Estimated by a model fitted to DFT

A F–Sb defect pair (F<sub>O</sub>–Sb<sub>Hf</sub>) in hafnium zirconium oxide HfZrO<sub>4</sub> in Pc (ordered alloy phase) was studied in ML-predicted HSE06, where its binding energy E<sub>b</sub> (> 0 is attractive) for F<sub>O</sub><sup>-1</sup> + Sb<sub>Hf</sub><sup>-1</sup> -> (F<sub>O</sub>-Sb<sub>Hf</sub>)<sup>-2</sup> equals 0.88 eV. A Sn–O defect pair (Sn<sub>Ce</sub>–O<sub>i</sub>) in cubic CeO<sub>2</sub> was studied in ML-HSE06, where its binding energy E<sub>b</sub> (> 0 is attractive) for Sn<sub>Ce</sub><sup>0</sup> + O<sub>i</sub><sup>0</sup> -> (Sn<sub>Ce</sub>-O<sub>i</sub>)<sup>0</sup> equals 0.34 eV. Within surrogate HSE06, a N–Sn defect pair (N<sub>O</sub>–Sn<sub>Hf</sub>) in monoclinic HfO<sub>2</sub> is found to have a binding energy E<sub>b</sub> (> 0 is attractive) for N<sub>O</sub><sup>+2</sup> + Sn<sub>Hf</sub><sup>0</sup> -> (N<sub>O</sub>-Sn<sub>Hf</sub>)<sup>+2</sup> of 0.39 eV. Within ML-predicted HSE06, Si on O's site next to interstitial Cl in cubic Sc2O3 in Ia-3 is found to have a binding energy E<sub>b</sub> (> 0 is attractive) for Si<sub>O</sub><sup>+2</sup> + Cl<sub>i</sub><sup>+1</sup> -> (Si<sub>O</sub>-Cl<sub>i</sub>)<sup>+3</sup> of 1.71 eV. Within estimated HSE06, a Ga–N defect pair (Ga<sub>Si</sub>–N<sub>i</sub>) in 4H-SiC in P6<sub>3</sub>mc is found to have a binding energy E<sub>b</sub> (> 0 is attractive) for Ga<sub>Si</sub><sup>-1</sup> + N<sub>i</sub><sup>0</sup> -> (Ga<sub>Si</sub>-N<sub>i</sub>)<sup>-1</sup> of 0.07 eV. Nb on Zn's site next to a vacancy of Zn in wurtzite ZnO in P63mc was studied in ML-estimated HSE06, where its binding energy E<sub>b</sub> (> 0 is attractive) for n-type limit, E<sub>F</sub> = E<sub>c</sub> equals 1.83 eV. Within ML-predicted HSE06, a Ga–Ge defect pair (Ga<sub>Sn</sub>–Ge<sub>Sn</sub>) in romarchite (SnO) is found to have a binding energy E<sub>b</sub> (> 0 is attractive) for p-type limit, E<sub>F</sub> = E<sub>v</sub> of 0.02 eV. Within ML-predicted HSE06, a F–Ti defect pair (F<sub>As</sub>–Ti<sub>B</sub>) in c-BAs is found to have a binding energy E<sub>b</sub> (> 0 is attractive) for F<sub>As</sub><sup>-1</sup> + Ti<sub>B</sub><sup>0</sup> -> (F<sub>As</sub>-Ti<sub>B</sub>)<sup>-1</sup> of 2.41 eV. A Be–H defect pair (Be<sub>i</sub>–H<sub>i</sub>) in sphalerite (ZnS) was studied in surrogate HSE06, where its binding energy E<sub>b</sub> (> 0 is attractive) for Be<sub>i</sub><sup>+2</sup> + H<sub>i</sub><sup>-1</sup> -> (Be<sub>i</sub>-H<sub>i</sub>)<sup>+1</sup> equals 2.11 eV. Within surrogate HSE06, a Be–N defect pair (Be<sub>Al</sub>–N<sub>O</sub>) in α-Al<sub>2</sub>O<sub>3</sub> is found to have a binding energy E<sub>b</sub> (> 0 is attractive) for neutral defects of 1.26 eV. A Ca–Cl defect pair (Ca<sub>Ga</sub>–Cl<sub>i</sub>) in beta-Ga<sub>2</sub>O<sub>3</sub> in C2/m was studied in ML-predicted HSE06, where its binding energy E<sub>b</sub> (> 0 is attractive) for Ca<sub>Ga</sub><sup>+1</sup> + Cl<sub>i</sub><sup>+1</sup> -> (Ca<sub>Ga</sub>-Cl<sub>i</sub>)<sup>+2</sup> equals 0.57 eV. Within ML-predicted HSE06, a Se–Cu defect pair (Se<sub>O</sub>–Cu<sub>i</sub>) in alpha-quartz SiO<sub>2</sub> is found to have a binding energy E<sub>b</sub> (> 0 is attractive) for Se<sub>O</sub><sup>+1</sup> + Cu<sub>i</sub><sup>+1</sup> -> (Se<sub>O</sub>-Cu<sub>i</sub>)<sup>+2</sup> of 0.13 eV. A Ca–Mn defect pair (Ca<sub>Zr</sub>–Mn<sub>i</sub>) in monoclinic ZrO<sub>2</sub> was studied in ML-HSE06, where its binding energy E<sub>b</sub> (> 0 is attractive) for Fermi level at the host's own trapped hole's level equals 0.18 eV. Within surrogate HSE06, a Mg–Sr defect pair (Mg<sub>Al</sub>–Sr<sub>Al</sub>) in w-AlN is found to have a binding energy E<sub>b</sub> (> 0 is attractive) for n-type limit, E<sub>F</sub> = E<sub>c</sub> of -0.52 eV. Within ML-predicted HSE06, Fe on B's site next to interstitial C in h-BN in P63/mmc is found to have a binding energy E<sub>b</sub> (> 0 is attractive) for neutral defects of 1.71 eV. A C–Ga defect pair (C<sub>Ga</sub>–Ga<sub>i</sub>) in wurtzite GaN in P6<sub>3</sub>mc was studied in ML-estimated HSE06, where its binding energy E<sub>b</sub> (> 0 is attractive) for C<sub>Ga</sub><sup>+1</sup> + Ga<sub>i</sub><sup>+1</sup> -> (C<sub>Ga</sub>-Ga<sub>i</sub>)<sup>+2</sup> equals 3.26 eV. Within ML-HSE06, a Pt–Cl defect pair (Pt<sub>Si</sub>–Cl<sub>i</sub>) in Si-I is found to have a binding energy E<sub>b</sub> (> 0 is attractive) for Pt<sub>Si</sub><sup>0</sup> + Cl<sub>i</sub><sup>+1</sup> -> (Pt<sub>Si</sub>-Cl<sub>i</sub>)<sup>+1</sup> of 0.96 eV. Within surrogate HSE06, Al on C's site next to interstitial Cl in C in Fd-3m is found to have a binding energy E<sub>b</sub> (> 0 is attractive) for Al<sub>C</sub><sup>+1</sup> + Cl<sub>i</sub><sup>+1</sup> -> (Al<sub>C</sub>-Cl<sub>i</sub>)<sup>+2</sup> of 1.82 eV. Within surrogate HSE06, an In–Na defect pair (In<sub>Sn</sub>–Na<sub>i</sub>) in rutile SnO<sub>2</sub> is found to have a binding energy E<sub>b</sub> (> 0 is attractive) for neutral defects of 2.9 eV. Within surrogate HSE06, a Si–O defect pair (Si<sub>As</sub>–O<sub>i</sub>) in ZB GaAs is found to have a binding energy E<sub>b</sub> (> 0 is attractive) for Si<sub>As</sub><sup>-1</sup> + O<sub>i</sub><sup>0</sup> -> (Si<sub>As</sub>-O<sub>i</sub>)<sup>-1</sup> of 0.37 eV. Within ML-predicted HSE06, a H–K defect pair (H<sub>i</sub>–K<sub>i</sub>) in molybdenite (MoS<sub>2</sub>) in P6<sub>3</sub>/mmc is found to have a binding energy E<sub>b</sub> (> 0 is attractive) for H<sub>i</sub><sup>+1</sup> + K<sub>i</sub><sup>+1</sup> -> (H<sub>i</sub>-K<sub>i</sub>)<sup>+2</sup> of -0.24 eV. Within ML-HSE06, an As–Mn defect pair (As<sub>Si</sub>–Mn<sub>Zr</sub>) in zircon-type ZrSiO<sub>4</sub> is found to have a binding energy E<sub>b</sub> (> 0 is attractive) for neutral defects of 3.08 eV. Within ML-predicted HSE06, a vacancy–Co defect pair (V<sub>La</sub>–Co<sub>i</sub>) in hexagonal La<sub>2</sub>O<sub>3</sub> is found to have a binding energy E<sub>b</sub> (> 0 is attractive) for V<sub>La</sub><sup>-3</sup> + Co<sub>i</sub><sup>+2</sup> -> (V<sub>La</sub>-Co<sub>i</sub>)<sup>-1</sup> of 2.19 eV. Within ML-HSE06, a C–K defect pair (C<sub>Te</sub>–K<sub>i</sub>) in sphalerite-type CdTe is found to have a binding energy E<sub>b</sub> (> 0 is attractive) for neutral defects of 1.43 eV.